Within ML-HSE06 hybrid DFT, ScB3O6 (C2/c) is found to have an optical dielectric constant of 2.98.
ZnMnSiO4 (Pnma) was studied in ML-r2SCAN+U (remark: without LO-TO splitting), where its ω_max(Γ) equals 969 cm-1.
Within ML-r2SCAN+rVV10 with HSE06 band edges, rhombohedral BaTiF6(01-12) with a hexagonal SrIn2P2(0001) overlayer is found to have a barrier height for holes going from SrIn2P2 to BaTiF6 of 5.82 eV.
Within ML-r2SCAN+rVV10, Pd(SbF4)F (No. 85) is found to have a modulus of elasticity in shear of 14.0 GPa.
Sc3Cr3Ga3CuO17 (No. 81) was studied in ML-r2SCAN meta-GGA, where its optical dielectric constant equals 8.1.
Within ML-r2SCAN+rVV10, cubic PbF2(110) grown on rhombohedral Ba3As2O8(01-12) (remark: this method failed a lab check) is found to have an interfacial work of separation of 0.79 J m-2.
La5Sc3As8 (No. 47) was studied in ML-r2SCAN meta-GGA, where its formation energy from the elements equals -1.65 eV per atom.
Hf(0001) on top of KCl(110) (rock salt type) was studied in ML-r2SCAN+rVV10 with HSE06 band edges, where its ΦBn equals 1.49 eV.
LiMg6AlO8 (Fm-3m) was studied in ML-r2SCAN meta-GGA, where its r2SCAN high-frequency relative permittivity equals 2.95.
Antisite Se on the Na sublattice (Se(Na)) in Na4MoSe5 (No. 1) was studied in ML-DD-RSH-CAM (remark: further charges may be stable), where its E(+/0) - E_VBM equals 1.02 eV.
Within ML-r2SCAN meta-GGA, Zn2SnTiSb4 (No. 82) is found to have a modulus of elasticity in shear of 22.9 GPa.
Within ML-RPBE, Ta5Si(131) surface (No. 65) is found to have a nitrogen adsorption energy calculated with the RPBE functional of -2.37 eV.
Within ML-r2SCAN+rVV10 with HSE06 band edges, orthorhombic GeAsSe(001) with a cubic Mg2Si(111) overlayer is found to have a barrier height for holes going from Mg2Si to GeAsSe of 1.61 eV.
Within ML-r2SCAN+rVV10, Ag(001) on top of NiSi(011) (MnP type) (remark: this method failed a lab check) is found to have an interfacial work of separation of 2.21 J m-2.
Within ML-HSE06 hybrid DFT, Cu2Ni4O11(001) surface (No. 2) (from the bulk band edges) is found to have an E_vac − E_VBM of 7.19 eV.
amorphous As14Ge4Se82 was studied in ML-r2SCAN+rVV10 (remark: a learned potential made the glass), where its E equals 12.6 GPa.
Within ML-r2SCAN+rVV10 with HSE06 band edges, a Cu3Au-type NbIr3(100) contact to orthorhombic AgCuS(001) (remark: this method failed a lab check) is found to have a ΦBn of 0.64 eV.
Within ML-r2SCAN+rVV10, Ti(0001) on Pt2Si(101) (ThH2 structure) (remark: this method failed a lab check) is found to have an interfacial work of separation of 4.37 J m-2.
BaSr2(PO4)2 (No. 148) was studied in ML-r2SCAN+U (remark: without LO-TO splitting), where its ω_max(Γ) equals 1066 cm-1.
ordered Hg0.5Zn0.5SiAs2 (No. 82) was studied in ML-r2SCAN meta-GGA, where its static dielectric constant ε0 equals 15.6.
Within ML-HSE06+SOC, the junction between AlAs1−xPx (x = 0.9375) and Al0.875Ga0.125As0.875Sb0.125 on GaAs(001) (remark: this method failed a lab check) is found to have a barrier height for holes going from AlAs0.0625P0.9375 to Al0.875Ga0.125As0.875Sb0.125 of -0.69 eV.
Within ML-r2SCAN meta-GGA, amorphous 70.1SiO2–16.9La2O3–13Sc2O3 (mol%) (remark: a learned potential made the glass) is found to have an estimated bandgap with tail states of 4.48 eV.
a B1 NdTe(100) contact to trigonal La2O3(0001) was studied in ML-r2SCAN+rVV10 with HSE06 band edges (remark: this method failed a lab check; 4f levels left out), where its ΦBn equals 1.01 eV.
Within ML-r2SCAN meta-GGA, SiO2/HfO2 (amorphous, oxide dipole layer with Y/Sr = 75/25) (remark: a learned potential made the glass; this method failed a lab check; the HfO2 is largely crystalline) is found to have a ΔVT of -0.636 V.